Estimates, from a fitted model

For each compound: ML-estimated thermal conductivity κ [W/(m K)]; ML-estimated shear modulus [gigapascals]; ML-estimated average atomic volume [Å³]; ML-estimated Vickers hardness H_V [GPa]
magnesium germanium phosphide = 21 32.9 21.9 8.0
CrNb4Se8 (F-43m) = 1.8 47.7 20.2 4.86
Al0.13Ga0.87As = 12 45.3 22.6 6.5
Bi2Sr3TeO9 = 1.1 46.3 15.16 5.1
GaSiS3 = 2.8 20.0 20.9 3.05
Y0.11La0.89As (P63mc) = 1.7 39.1 28.2 4.23
BeTb3Rb9Br20 = 0.42 6.9 36.7 0.55
Au2Rh5Ge = 20 70 14.62 3.72
Ca0.8Sr0.2F2 = 4.3 39.8 13.98 1.90
Ge0.64Sn0.36 = 12 35.8 26.6 4.59
diantimony pentasulfide = 1.7 13.3 24.7 0.90
Ni3VSe4 = 3.4 23.7 18.44 3.38
ZnMgSi = 9 52 18.60 5.9
EuCuSe5SnAg2 = 0.53 17.3 24.1 1.57
Ga3ZnNaTe6 = 1.2 13.6 30.0 2.23
Co4LaP12 = 9 114 14.35 13.0
InTl9Te6 = 0.38 12.5 32.3 1.04
CeOSbAs2 = 1.4 31.5 21.8 3.85
Cr3SiAg2As6P2 = 1.5 45.5 17.76 5.1
Fe11Zr9Sb16 = 4.7 55 19.44 5.6
BeCr0.023In1.977O4 (Pnma) = 9 74 11.12 9.1
CuCo0.86Sn1.14S4 = 1.8 33.5 18.62 3.53
BRh = 40 111 9.87 14.1
arsenic pentaselenide = 1.3 10.1 27.0 0.476